Estimates for ideal, clean interfaces

surrogate r2SCAN+rVV10 run on hexagonal zirconium diboride (10-11) on hexagonal pentatitanium trisilicide (10-11) finished: work of separation (WoS) = 3.61 J/m^2
surrogate r2SCAN+rVV10 run on orthorhombic copper germanium telluride (010) on hexagonal chromium aluminum carbide (0001) finished: work of separation (WoS) = 2.54 J/m^2
surrogate r2SCAN+rVV10 run on cubic Co2MnSi(111) on tetragonal tin(101) finished: work of separation (WoS) = 3.12 J/m^2
surrogate r2SCAN+rVV10 run on tetragonal tungsten disilicide (001) on tetragonal pentavanadium trisilicide (100) finished: work of separation (WoS) = 4.94 J/m^2
surrogate r2SCAN+rVV10 run on interface between rhenium(0001) and antifluorite-structured lithium oxide (111) (remark: this method failed a lab check: a work of adhesion's change between two substrates) finished: interfacial cleavage energy = 0.65 J/m^2
surrogate r2SCAN+rVV10 run on rock-salt indium monotelluride (100) on orthorhombic nickel monosilicide (111) finished: work of separation (WoS) = 1.62 J/m^2
surrogate r2SCAN+rVV10 run on Fm-3m Au(110) on Cmcm BaPd(010) finished: work of separation (WoS) = 1.91 J/m^2
surrogate r2SCAN+rVV10 run on interface between ruthenium aluminide (110) and tantalum nitride (001) (rock salt type) (remark: this method has passed no lab check, and failed one on pairs that react) finished: interfacial cleavage energy = 3.61 J/m^2
surrogate r2SCAN+rVV10 run on interface between CuPd(110) and ZrO2-terminated cubic perovskite-structured barium zirconate (001) (remark: this method failed a lab check: a work of adhesion's change between two substrates) finished: interfacial cleavage energy = 1.35 J/m^2
surrogate r2SCAN+rVV10 run on orthorhombic Ir3Si4(100) on orthorhombic BaAg2(011) finished: work of separation (WoS) = 1.8 J/m^2
surrogate r2SCAN+rVV10 run on cubic YbHg(110) on fcc copper(110) finished: work of separation (WoS) = 2.75 J/m^2
surrogate r2SCAN+rVV10 run on tetragonal PdHg(110) on cubic cobalt monosilicide (110) finished: work of separation (WoS) = 2.44 J/m^2
surrogate r2SCAN+rVV10 run on cubic actinium dihydride (111) on silica(101) (P41212) (remark: this method failed a lab check: work of separation) finished: work of separation (WoS) = 2.52 J/m^2
surrogate r2SCAN+rVV10 run on tetragonal molybdenum disilicide (001) on monoclinic Nb6C5(11-1) finished: work of separation (WoS) = 3.25 J/m^2
surrogate r2SCAN+rVV10 run on Pm-3m Ti3AlN(100) on P4/nmm BiOBr(001) (remark: this method failed a lab check: work of separation) finished: work of separation (WoS) = 0.72 J/m^2
surrogate r2SCAN+rVV10 run on I4/mmm In(101) on Pnma Ir2Si(100) finished: work of separation (WoS) = 3.26 J/m^2
surrogate r2SCAN+rVV10 run on orthorhombic hafnium pentatelluride (010) on tantalum nitride (10-11) (P-6m2) finished: work of separation (WoS) = 2.1 J/m^2
surrogate r2SCAN+rVV10 run on cubic FeCo(110) on rhombohedral sodium lutetium sulfide (10-14) (remark: this method failed a lab check: work of separation) finished: work of separation (WoS) = 1.48 J/m^2
surrogate r2SCAN+rVV10 run on cubic LaRu2(110) on CsCl-type HoHg(110) finished: work of separation (WoS) = 3.1 J/m^2
surrogate r2SCAN+rVV10 run on Pm-3n V3Sn(111) on R-3m NaErS2(0001) (remark: this method failed a lab check: work of separation) finished: work of separation (WoS) = 1.24 J/m^2
surrogate r2SCAN+rVV10 run on tetragonal tantalum tetratelluride (100) on tetragonal barium trisulfide (100) (remark: this method failed a lab check: work of separation) finished: work of separation (WoS) = 0.33 J/m^2
surrogate r2SCAN+rVV10 run on R-3m MgAl2Se4(0001) on Pnma SrIn2O4(001) finished: work of separation (WoS) = 0.38 J/m^2
surrogate r2SCAN+rVV10 run on hexagonal technetium(0001) on fcc silver(100) finished: work of separation (WoS) = 2.95 J/m^2
surrogate r2SCAN+rVV10 run on trigonal Ti6O(0001) on trigonal strontium metaantimonate (11-20) (remark: this method failed a lab check: work of separation) finished: work of separation (WoS) = 5.56 J/m^2